Estimates, from a fitted model

# ML-estimated bandgap [electronvolts]; ML-estimated room-temperature thermal conductivity [W/m·K]; ML-estimated point of fusion [kelvins]; ML-estimated bulk modulus [GPa]
CeEuCoS3 1.0 1.36 1600 61
Cs0.1Rb1.9FeC5N6O 4.4 1.83 650 26.4
As₂BrIO₂ 2.6 1.53 550 17.7
Na₂SrMg₄Sb₄ 1.1 2.55 1200 33.0
Nd₄FeAsO₁₀ 2.8 2.06 1900 137
Cu₁.₆₂Ag₀.₁₈S 1.8 0.71 1200 80
Tb₀.₀₂Gd₀.₉₈ScS₃ 2.0 1.40 1800 83
Mg₀.₅Mn₀.₅SiN₂ 3.8 12.0 1900 180
Ag₆SbO₅Br (No. 216) 1.5 0.72 1000 73
La₂ZrNiO₆ 3.2 2.79 2500 159
BaTe₀.₀₅Ag₂Se₁.₉₅ 1.6 0.495 1400 46.0
NbB₀.₀₃N₀.₉₇O₀.₈₉ 2.1 8.4 2100 302
NiTiO₂.₆F₀.₄ (No. 148) 2.6 3.41 1800 173
Sr₃Si₄ 0.54 4.26 1400 49.2
RbAl₀.₅Ga₀.₅F₄ 9.2 2.27 1100 53
MgSi₀.₆Sn₀.₄As₂ 1.6 4.63 1100 64
SrTaO2N0.6P0.4 1.6 3.38 2100 148
Ba₀.₉₅Sr₀.₀₅BrI 5.5 0.63 1000 25.4
CaCd2N2 1.2 7.2 1500 106
Cs₂MgNb(TeH)Te₃ 1.5 0.63 1000 13.9
YCu₅Te₂S₆ (No. 12) 1.0 1.85 1100 64
HoAsTe₀.₉₈Ru₀.₀₂ (No. 129) 0.59 1.57 1800 75
LiDyGeO4 5.6 4.39 1800 115
Mg₀.₇₆Ni₀.₂₄Bi₂O₄ 2.7 1.39 1300 75